Surrogate-model predictions for possibly hypothetical materials (not calculations):

formula & space group & system & method & result \\
\hline
Cs4GeSe4 & No. 137 & - & ML-r2SCAN+rVV10 shifted to the HSE06 gap & 589 nm birefringence 0.0134 \\
Sr2Zn3Ge2WN10 & No. 59 & - & ML-r2SCAN shifted to the HSE06 gap & 589 nm birefringence 0.142 \\
Y2HfSe5 & I41/a & - & ML-r2SCAN + spin-orbit coupling & conduction-electron spin splitting 0.0 meV \\
ferroelectric orthorhombic ZrO2 & - & La_{Zr} & ML-r2SCAN, against HSE06's band edges & depth ΔE of the deepest defect level from the closer of Ec and Ev 0.87 eV \\